crystal, space group, functional, electron effective mass [m_0]
HfTb2S5, R3m, ML-r2SCAN+rVV10, 0.7
MnHfO4, P1, "ML-HSE06 with spin-orbit coupling where it matters, over all directions", 2.1
AlBN2, P21, ML-r2SCAN, 0.8
NiMgBaF6, P-31c, ML-r2SCAN+U, 35
Ag2LaO4, I41/a, ML-r2SCAN, 4
Al3AgSe4S, Pnma, ML-r2SCAN+rVV10, 0.3
Sr4N2HBr, R-3m, ML-r2SCAN, 0.9
LiGdRhSb, F-43m, ML-r2SCAN, 0.8
TlH2Cl3, C2/c, ML-r2SCAN+rVV10, 0.7
Ce3Si14H21C7N6O24, P-1, ML-r2SCAN+rVV10, 47
VRb3Se4, I-43m, ML-r2SCAN+rVV10, 1.6
P10F10I4MnN2, C2/c, ML-r2SCAN+rVV10, 4
Ga9Sb7Se9, R3, "ML-HSE06 with spin-orbit coupling where it matters, over all directions", 0.27
Zn2AsWO6, P21/c, ML-r2SCAN+U, 1.6
Bi2Rb2CsBO6, P-1, ML-r2SCAN+rVV10, 1.3
WLaSrBaO6, P-1, ML-r2SCAN+U, 1.2